# Neural-network predictions (not simulated directly)

ML-r²SCAN+rVV10 with HSE06 band edges predicts that Li incorporated on the Zn sublattice in Zn₂TeSe (P4̄m2) (remark: further charges may be stable) has a (-1/0) defect level below the bottom of the conduction band of 1.94 eV.
ML-r²SCAN with HSE06 band edges gives Li incorporated on the Sr sublattice in SrMgGa₁₀SiO₁₉ (R3̄) (remark: further charges may be stable) a (-1/0) defect level below the bottom of the conduction band of 3.87 eV.
ML-HSE06 predicts that Si incorporated on the P sublattice in zinc diphosphide (ZnP₂) (P4₃2₁2) (remark: further charges may be stable) has a (-1/0) defect level below the bottom of the conduction band of 1.33 eV.
ML-DD-RSH-CAM gives F incorporated on the O sublattice in lanthanum(III) oxide (La₂O₃) (C2/m) (remark: further charges may be stable) a (-1/0) defect level below the bottom of the conduction band of 0.36 eV.